Machine-learning estimates, not calculations

formula & system & functional & pairing energy (positive if bound) for ($\mathrm{Cd_{Ga}}$–$\mathrm{Cl_{O}}$)$^{1+}$ formed from $\mathrm{Cd_{Ga}}^{0}$ + $\mathrm{Cl_{O}}^{1+}$ [eV] \\
\hline
beta-Ga$_2$O$_3$ & complex formed by substitutional Cd on the Ga site and substitutional Cl on the O site ($\mathrm{Cd_{Ga}}$–$\mathrm{Cl_{O}}$) & ML-hybrid DFT (HSE06) & 0.32 \\